VP3 in Pnma, (011) surface; ML-r²SCAN; surface energy 1.01 J/m^2
Li2SO3(101) in P21/c; ML-r2SCAN+rVV10; surface energy 0.41 J/m^2
Rb2PuPb2Se5 in Cmme, (010) surface; ML-r2SCAN+rVV10; surface energy 0.35 J/m^2
CuSc2(100) in Pnma; ML-r²SCAN; surface energy 1.52 J/m^2
Cu2RbPSe4(01-13) in P3121; ML-r²SCAN; surface energy 0.27 J/m^2
VHgLiO4(110) in Cmcm; ML-LDA; surface energy 0.54 J/m^2
Ga2Ti(001) in I4/mmm; ML-r2SCAN+rVV10; surface energy 1.59 J/m^2
Rb2WO6Te(110) in P213; ML-r²SCAN; surface energy 0.31 J/m^2